ML estimates for real and hypothetical materials (not calculations).

According to ML-r²SCAN, the interface between RuMo and amorphous HfO2 (remark: a learned potential made the glass; this method failed a lab check) has a Φm,eff of 4.0 eV.
At the ML-r²SCAN level, the interface between Ti3Sb and amorphous Al2O3 (remark: a learned potential made the glass; this method failed a lab check) shows a Φm,eff of 3.8 eV.
At the ML-r²SCAN level, the interface between crystalline BeCr and amorphous HfO2, with 2 O/nm² at the interface (remark: a learned potential made the glass; this method failed a lab check) shows a Φm,eff of 4.0 eV.
According to ML-r²SCAN, the interface between crystalline MnZn and amorphous SiO2 (remark: a learned potential made the glass; this method failed a lab check) has a Φm,eff of 4.2 eV.
At the ML-r²SCAN level, the interface between largely disordered CdZr and amorphous Al2O3, with 4.5 O/nm² at the interface (remark: a learned potential made the glass; this method failed a lab check) shows a Φm,eff of 3.8 eV.
According to ML-r²SCAN, crystalline PtTiC2 on amorphous Al2O3 with 7 O/nm² between them (remark: a learned potential made the glass; this method failed a lab check) has a Φm,eff of 4.9 eV.
At the ML-r²SCAN level, the interface between MoIr and amorphous Al2O3 (remark: a learned potential made the glass; this method failed a lab check) shows a Φm,eff of 4.4 eV.
According to ML-r²SCAN, the interface between Hf3Ni and amorphous Al2O3, with 7 O/nm² at the interface (remark: a learned potential made the glass; this method failed a lab check) has a Φm,eff of 3.5 eV.
At the ML-r²SCAN level, the interface between Al3Ta and amorphous SiO2 (remark: a learned potential made the glass; this method failed a lab check) shows a Φm,eff of 4.0 eV.
According to ML-r²SCAN, crystalline NbZrC2 on amorphous Al2O3 (remark: a learned potential made the glass; this method failed a lab check) has a Φm,eff of 3.9 eV.
At the ML-r²SCAN level, Ga3Ir on amorphous Al2O3 with 2 O/nm² between them (remark: a learned potential made the glass; this method failed a lab check) shows a Φm,eff of 4.2 eV.
At the ML-r²SCAN level, the interface between AlTc and amorphous HfO2 (remark: a learned potential made the glass; this method failed a lab check) shows a Φm,eff of 3.8 eV.